# Estimates from a network trained on simulations for real and hypothetical materials

Calculations on monoclinic Li11HfSb5 (Cm) with ML-r²SCAN yield a high-frequency dielectric constant of 9.0. With ML-r2SCAN+U and HSE06, we obtain for rhombohedral Zn2Fe3GaO8 (R-3m) a high-frequency dielectric constant of 4.44. With ML-r²SCAN, we obtain for Ba7Ti(BO3)6 (R-3) a high-frequency dielectric constant ε∞ (r2SCAN) of 3.28. Calculations on Ir3Cr on amorphous HfSiO4 with ML-r²SCAN (remark: a learned potential made the glass) yield a work of adhesion Wad for rigid separation of 1.24 J/m2.